Estimates, from a fitted model

ML-estimated fundamental gap [eV]:
Mg0.8Zn0.2O, 6.04
EuZn$_{1.94}$Cd$_{0.06}$P$_2$, 1.30
Ba$_2$CoAg$_2$(SO)$_2$, 1.70
tetragonal FeGa$_{2.59}$Al$_{0.41}$ [No. 136], 0.39
CsSiSm$_3$O$_7$, 5.39
Pd$_{0.85}$Cu$_{0.15}$CrO$_4$, 1.04
Nd2MnTl2S6, 1.48
BaEuCoO$_4$, 1.83
RbTb$_{0.96}$Ho$_{0.04}$Se$_2$, 2.95
Cs(SbTe$_2$)$_2$, 0.62
Ga$_2$BeO$_4$, 5.65
GaHO$_{1.98}$N$_{0.02}$, 5.02
Cd$_{0.8}$Sr$_{1.2}$NF, 2.28
CuGa$_{0.99}$Sn$_{0.01}$S$_2$, 2.42
orthorhombic CoPTe [No. 61], 0.33
SrBiAgSe3, 0.90
PbSrZnWO$_6$, 3.08
Pb$_{0.91}$Sn$_{0.09}$Se, 0.12
K2HfTe3, 1.39
Eu$_2$ZrSe$_5$, 0.86
rhombohedral Nb$_{1.8}$Ta$_{0.2}$PbO$_6$ [No. 160], 3.20
As$_2$Ga$_3$O$_2$Tl, 1.37
Rb$_2$Bi$_8$S$_{13}$, 1.06
SrPtSiO$_5$, 2.55